Estimated by a model fitted to DFT

According to ML-predicted r2SCAN+rVV10, CaCrO4(100) [I4_1/amd]/NdPO4(001) [P2_1/c] has a work of interfacial separation of 1.08 J/m2.
According to ML-predicted r2SCAN+rVV10, I4/mmm TiH2(112) on Fm-3m SrTe(100) (remark: this method failed a lab check: work of separation) has a work of interfacial separation of 0.91 J/m2.
At the ML-predicted r2SCAN+rVV10 level, PtGe2(110) [Pnnm]/AlPO4(0001) [P3_121] (remark: this method failed a lab check: work of separation) shows a work of interfacial separation of 0.92 J/m2.
According to ML-predicted r2SCAN+rVV10, LiTl(110) [Pm-3m]/MgCN2(01-12) [R-3m] (remark: this method failed a lab check: work of separation) has a work of interfacial separation of 0.55 J/m2.
At the ML-predicted r2SCAN+rVV10 level, Cmcm HfGe2(010) on Im-3m Mo(100) shows a work of interfacial separation of 4.09 J/m2.
According to ML-predicted r2SCAN+rVV10, CuZn(110)/corundum-type In2O3(01−12) (remark: this method failed a lab check: a work of adhesion's change between two substrates) has a work of separation (WoS) of 1.55 J/m2.
According to ML-predicted r2SCAN+rVV10, ZrRu(110) [Pm-3m]/Zr2Si(001) [I4/mcm] has a work of interfacial separation of 3.64 J/m2.
According to ML-predicted r2SCAN+rVV10, K2Te(111) [Fm-3m]/IrF3(0001) [R-3c] has a work of interfacial separation of 1.14 J/m2.
According to ML-predicted r2SCAN+rVV10, Fdd2 Y3Ge5(011) on I-42m Cu2CdSnS4(001) (remark: this method failed a lab check: work of separation) has a work of interfacial separation of 1.24 J/m2.
At the ML-predicted r2SCAN+rVV10 level, Cu6Sn5(001) [C2/c]/HfW2(110) [Fd-3m] shows a work of interfacial separation of 3.89 J/m2.
According to ML-predicted r2SCAN+rVV10, TiB(001) [Pnma]/BaSnO3(100) [Pm-3m] (remark: this method failed a lab check: work of separation) has a work of interfacial separation of 3.32 J/m2.
At the ML-predicted r2SCAN+rVV10 level, Im-3m Nb(100) on I4/mcm Fe2B(001) shows a work of interfacial separation of 4.67 J/m2.
According to ML-predicted r2SCAN+rVV10, Pbcn Mo2C(010) on P-4m2 InGaAs2(112) [zincblende (110)] (remark: this method failed a lab check: work of separation) has a work of interfacial separation of 2.34 J/m2.
At the ML-predicted r2SCAN+rVV10 level, ZrPtGe(100) [Pnma]/Ca2SnO4(010) [Pbam] (remark: this method failed a lab check: work of separation) shows a work of interfacial separation of 3.64 J/m2.
According to ML-predicted r2SCAN+rVV10, Im-3m Li(100) on Cmcm FeAl6(100) has a work of interfacial separation of 1.82 J/m2.
According to ML-predicted r2SCAN+rVV10, Fd-3m NdMg2(110) on Pm-3m CsBr(110) (remark: this method failed a lab check: work of separation) has a work of interfacial separation of 0.48 J/m2.
At the ML-predicted r2SCAN+rVV10 level, Tl(0001)/YSi(010) (remark: this method has passed no lab check, and failed one on pairs that react) shows a work of separation (WoS) of 1.3 J/m2.
According to ML-predicted r2SCAN+rVV10, GaP(110) [F-43m]/CoAsS(010) [Pca2_1] has a work of interfacial separation of 0.82 J/m2.
At the ML-predicted r2SCAN+rVV10 level, MnPd(110) [P4/mmm]/Pt2Te3(0001) [R-3m] shows a work of interfacial separation of 1.4 J/m2.
According to ML-predicted r2SCAN+rVV10, RuO2(100) [P4_2/mnm]/CdSe(100) [F-43m] (remark: this method failed a lab check: work of separation) has a work of interfacial separation of 0.52 J/m2.
According to ML-predicted r2SCAN+rVV10, Zr(0001)/polar orthorhombic hafnia-type HfO2(100) (remark: this method failed a lab check: a work of adhesion's change between two substrates) has a work of separation (WoS) of 2.49 J/m2.
According to ML-predicted r2SCAN+rVV10, Al(111) [Fm-3m]/PdTe(0001) [P6_3/mmc] has a work of interfacial separation of 2.62 J/m2.
At the ML-predicted r2SCAN+rVV10 level, NdHg(100) [Pm-3m]/Tm(10-10) [P6_3/mmc] shows a work of interfacial separation of 2.21 J/m2.
At the ML-predicted r2SCAN+rVV10 level, PdHg(111) [P4/mmm]/ZnSe(110) [F-43m] (remark: this method failed a lab check: work of separation) shows a work of interfacial separation of 0.93 J/m2.